Values estimated by a neural network for materials that may not exist.

Crystal, Symmetry, System, Method, Remark, Result
Ho3GeMoRu3O12, R3, -, "ML-r2SCAN, quasi-harmonic to first order", -, mean linear thermal expansion coefficient at 300 K from r2SCAN 5.8 ppm/K
TaMoN(001) (P4/nmm)/Cu2CdGeSe4(001) (I-42m) stack, -, -, ML-r2SCAN+rVV10, this method failed a lab check, ideal work of separation (W_sep) 1.12 J/m^2
Bi3Se2Rb2, "P1, no. 1", (01-2) surface, ML-r2SCAN+rVV10, -, surface energy per unit area 0.26 J/m^2
solid solution of technetium in tantalum at a temperature of 550 K, -, -, ML-DFT-r2SCAN, -, grain boundary segregation free energy -0.19 eV
Pt2Mg2Ca, "I4/mmm, no. 139", (103) surface, ML-DFT-r2SCAN, -, surface energy per unit area 1.02 J/m^2
V2CaO6, "C2/m, no. 12", at 300 kelvin, ML-DFT-r2SCAN, -, k_L (no isotope scattering) 3.9 W m⁻¹ K⁻¹
TcTlLiCl6, "P1, no. 1", -, ML-r2SCAN+rVV10, -, m_h* 4.9 m0
NiSn2O10As2, "P21/c, no. 14", "(10-1) surface, from the bulk band edges", ML-DFT-HSE06, -, ionization energy 9.03 eV
NbRh on c-BN(001), -, -, ML-DFT-r2SCAN, -, γ_int 3.64 J/m^2
"La0.5Y0.5ScO3/KNbO3 heterojunction, coherently strained to (001)-oriented Ba0.5Sr0.5Zr0.25Ti0.75O3", -, -, an ML model of a dielectric-dependent hybrid+SOC, this method failed a lab check, E_c(KNbO3) - E_c(La0.5Y0.5ScO3) -3.29 eV
As2SeS2, "R3m, no. 160", -, ML-r2SCAN+rVV10, -, static k value 196
RbI(100) (Fm-3m) on a Cu2CdSiTe4(001) (I-42m) substrate, -, -, ML-r2SCAN+rVV10 with HSE06 band edges, -, E_v(RbI) - E_v(Cu2CdSiTe4) -1.99 eV
BeSr2MgO4, "I-42m, no. 121", "(102) surface, from the bulk band edges", ML-DFT-HSE06, -, ionization energy 5.00 eV
RuLa2Ba4SbO12, "C2/m, no. 12", -, ML-r2SCAN and HSE06, -, optical dielectric constant 4.44
Al4B8Ru, "Cmmm, no. 65", -, ML-DFT-r2SCAN, -, ΔE_f -0.09 eV per atom
P-1 Ca2V2O7(101) on Fm-3m BaTe(100), -, -, ML-r2SCAN+rVV10 with HSE06 band edges, -, E_v(Ca2V2O7) - E_v(BaTe) -3.39 eV
CrMgO3, "P-1, no. 2", -, ML-r2SCAN+U, -, bulk modulus 180 GPa
"BiLuO3/KNbO3 heterojunction, coherently strained to (001)-oriented La0.5Bi0.5In0.5Y0.5O3", -, -, an ML model of a dielectric-dependent hybrid+SOC, this method failed a lab check, E_v(BiLuO3) - E_v(KNbO3) 0.55 eV
Mn, "P4132, no. 213", single silver impurity atom, ML-DFT-r2SCAN, -, enthalpy of dissolution of the solute from its elemental form 0.52 eV
stack of two LiAuCl4 monolayers, -, -, ML-r2SCAN+rVV10, this method failed a lab check, work of adhesion (W_ad) 0.213 J/m^2
amorphous Ag68Ga19Ge7Al6 oxide, -, -, ML-r2SCAN+rVV10, a learned potential made the glass, energy of formation ΔE_f -1.24 eV per atom
interface between Sn(100) and Na2O(111), -, -, ML-r2SCAN+rVV10, this method failed a lab check, separation work 0.45 J/m^2
amorphous SiO2 with a LaTi overlayer, -, -, ML-DFT-r2SCAN, a learned potential made the glass, work of separation W_sep without relaxation 2.60 J/m^2
OsCrAl9Y, "Pmmm, no. 47", -, ML-DFT (LDA), -, bulk modulus 115 GPa